In place of calculations or measurements, all entries below give a machine-learned model's estimate of what the named method would yield. Some random noise has been added.

The ML-predicted HSE06 value of the binding energy of the added interstitial for the complex formed when an extra Ta atom between lattice sites joins the dopant-decorated vacancy Sb3V in Si (Fd-3m) (remark: all defects neutral) is 2.1 eV.
For P substituting for Si at an interface site in the CuS2/Si(001) stack (remark: an idealized interface), the ML-predicted r2SCAN interface segregation energy is -0.6 eV.
ML-predicted HSE06 | Mo substituting for Si and the Ta interstitial in adjacent positions in the SiC (P63mc) lattice | binding energy (drop in energy from two distant neutral defects to one neutral pair) | about 3.4 eV
The value we adopt for the ML-predicted HSE06 defect-defect binding energy of Se at a site normally held by O and one Al atom in an interstitial position side by side in rutile GeO2 (remark: all defects neutral) is -0.4 eV.
